Surrogate-model predictions

rutile GeO2, Pt on interstitial sites in charge state +1 by ML-estimated HSE06 -> rate-limiting migration barrier 0.69 eV
wurtzite GaN, substitutional F on the N sublattice diffusing with a N vacancy carrying total charge +1 by estimated HSE06 -> migration barrier 3.92 eV
zinc-blende ZnSe, Mo interstitial, q = 0 by estimated r2SCAN -> activation energy for migration 1.02 eV
ZrO2, mobile interstitial Au [+1], tetragonal by ML-predicted HSE06 -> rate-limiting migration barrier 1.5 eV
Cu2O (Pn-3m), Cr in interstitial configuration in the +2 charge state, cuprite by surrogate r2SCAN -> activation energy for migration 0.78 eV
α-Al2O3, 0 state of Fe atom at an interstitial site by ML-estimated r2SCAN -> hopping barrier for long-range diffusion 1.97 eV
Ga2O3 (C2/m), Se_i in the +2 charge state, β-phase by ML-predicted r2SCAN -> migration enthalpy 0.6 eV
ZrSiO4 (I41/amd), interstitial Re atoms [+1], zircon-type by ML-estimated r2SCAN -> migration barrier 1.35 eV
Y3Al5O12 (Ia-3d), -2 state of interstitially diffusing C, garnet by ML-estimated r2SCAN -> migration energy 1.33 eV
zinc-blende InP, He atom at an interstitial site in charge state 0 by ML-HSE06 -> diffusion barrier 0.86 eV
SiC, vacancy-mediated In_C (V_C partner) in the 0 charge state, 3C by ML-predicted r2SCAN -> kinetic barrier to long-range diffusion 5.79 eV
HfSiO4 (I41/amd), Pd on interstitial sites [+1], zircon-type by ML-estimated HSE06 -> diffusion barrier 0.43 eV
bixbyite Sc2O3, +3 state of Co on interstitial sites by ML-estimated r2SCAN -> hopping barrier for long-range diffusion 2.14 eV
GaSb (F-43m), Lu(i) with charge +3, zinc-blende by estimated r2SCAN -> migration barrier 1.54 eV
fluorite-type CoSi2, Ag on Si moving with a neighbouring V_Si by ML-estimated r2SCAN -> migration barrier 1.78 eV
HfO2, In(Hf) diffusing via V(Hf) in charge state -5, polar orthorhombic by ML-predicted HSE06 -> rate-limiting migration barrier 2.48 eV
ZnO, Mo in interstitial configuration in the +1 charge state, wurtzite by ML-r2SCAN -> migration barrier 0.92 eV
β-Si3N4, diffusing I interstitials with charge -1 by ML-r2SCAN -> energy barrier for diffusion (excluding formation) 0.1 eV
NiSi, Sn_Si–V_Si pair, orthorhombic by estimated r2SCAN -> kinetic barrier to long-range diffusion 1.76 eV
Si2N2O (Cmc21), S interstitial with charge +2, orthorhombic by ML-predicted HSE06 -> activation energy for migration 1.01 eV
In2O3 (Ia-3), C migration by the interstitial mechanism, bixbyite, charge +2 by surrogate r2SCAN -> long-range migration barrier 1.45 eV
zinc-blende BAs, Re interstitial, q = +1 by estimated HSE06 -> activation energy for migration 2.5 eV
silicon, interstitial As atom carrying total charge +3 by surrogate r2SCAN -> migration barrier 1.18 eV
GaP (F-43m), interstitial F atom carrying total charge +1, zinc-blende by ML-estimated HSE06 -> migration energy 1.89 eV
zinc-blende GaAs, Fe on interstitial sites carrying total charge +3 by ML-HSE06 -> migration barrier 0.92 eV
rock-salt ZrN, vacancy-assisted B on N sites (with V_N) by ML-estimated r2SCAN -> migration energy 4.01 eV
ZnTe (F-43m), vanadium migration by the interstitial mechanism, zinc-blende, charge +3 by surrogate r²SCAN -> migration barrier 1.2 eV
HfZrO4 (Pc), migration of interstitial Cu, ordered ferroelectric, charge -1 by surrogate r2SCAN -> energy barrier for diffusion (excluding formation) 1.21 eV
germanium, Sb interstitial carrying total charge -1 by ML-estimated HSE06 -> migration enthalpy 0.95 eV
ZnS (F-43m), +3 state of interstitially diffusing La, zinc-blende by ML-r2SCAN -> migration enthalpy 1.47 eV
rock-salt MgO, N_i [0] by ML-predicted HSE06 -> energy barrier for diffusion (excluding formation) 1.58 eV
YOF (R-3m), Nb migration by the vacancy mechanism, rhombohedral, on Y's site, paired with a vacancy of Y, charge -1 by surrogate r2SCAN -> long-range migration barrier 3.43 eV